None of the values below was calculated or measured; each is a machine-learned estimate of what the named method would yield. Some random noise has been added.

Applied to the Hf$_{i}$-Li$_{i}$ complex in zincblende SiGe (an ordered alloy), ML-estimated HSE06 hybrid DFT gives the binding energy (positive if they attract) (between neutral defects) as about 0.78 eV.
ML-estimated HSE06 hybrid DFT complex binding energy for neutral pair from neutral constituents (energy cost of separating the pair) for the Ti interstitial adjacent to Zn-site Ru in B4 ZnO: 2.8 eV.
If you need the defect binding energy (pair and separate parts all uncharged, positive means bound) for ML MoTe<sub>2</sub> containing H at a site normally held by Mo and a single O atom replacing Mo as nearest neighbours, ML-estimated HSE06 hybrid DFT gives about 0.6 eV.
System: an interstitial B atom in the interfacial region of CuAl/Si(001) (remark: an idealized interface); functional: ML-estimated r2SCAN meta-GGA; segregation energy (energy change on moving the dopant from inside the semiconductor to its most stable interface site): -3.3 eV.
In the ML-estimated r2SCAN meta-GGA description of B at a site normally held by Si where YGe meets Si(110) (remark: an idealized interface), the dopant segregation energy (best interface site relative to the semiconductor interior, negative if the interface is preferred) is -1.1 eV.
For a system consisting of the Ag(001)/Mo<sub>2</sub>N(001) junction incorporating a sheet density of 4.2e14 O atoms per cm² (remark: not checked against measurements), the ML-estimated r2SCAN meta-GGA relaxed work of separation (cost per unit area of detaching the film, with the impurity on the more favourable face) is 0.9 J m-2.
The ML-estimated HSE06 hybrid DFT value of the total complex binding energy (summed formation energies of the neutral constituents minus that of the neutral cluster) for a vacancy with three Mg on neighbouring lattice sites in diamond-cubic Ge (Fd-3m) is 3.70 eV.
As for one C atom in place of a host Ge atom at the junction of ZrSi and Ge(111) (remark: an idealized interface), the segregation energy per dopant atom with ML-estimated r2SCAN meta-GGA comes out at -1.7 eV.
In the ML-estimated r2SCAN+rVV10 description of the Ir(111)/ZnGa<sub>2</sub>O<sub>4</sub>(001) stack with a sheet density of 8.0e14 H atoms per cm² between the layers (remark: this method failed a lab check: a work of adhesion's change between two substrates), the relaxed work of separation (impurity left on the energetically preferred surface) is 0.7 J m-2.
The ML-estimated r2SCAN meta-GGA functional places the interface segregation energy (lowest-energy interface site minus semiconductor bulk site) for the Bi_Si substitutional defect placed at the a-AlO<sub>1.29</sub>N<sub>0.14</sub>-on-Si(001) interface (remark: an idealized interface; a learned potential made the glass) at about -0.77 eV.
Checked the ML-estimated HSE06 hybrid DFT Eb for neutral pair from neutral constituents (positive if bound) for a complex of Fe on the Si site and Sb on the Si site in beta-Si₃N₄ and got about 4.9 eV.
The predicted separation energy per unit area (after relaxation, impurity kept on the side that minimizes the energy) for the K(110)-on-TiN(110) interface carrying S impurities at 2.6e14 cm⁻² (remark: this method has passed no lab check, and failed one on pairs that react), using ML-estimated r2SCAN+rVV10, is 1.48 J m-2.
For Mg substituting for Ge at the interface that Ge(001) forms with La<sub>3</sub>Se<sub>4</sub> (relaxed from COD 1537932) (remark: an idealized interface), the segregation energy per atom (most stable interface position minus a position inside the semiconductor) at the ML-estimated r2SCAN meta-GGA level of theory is -2.1 eV.
[ML-estimated r2SCAN meta-GGA] The interfacial segregation energy for the Cu interstitial placed at the Li (bcc)-on-Ge(110) interface (remark: an idealized interface) is about -2.1 eV.
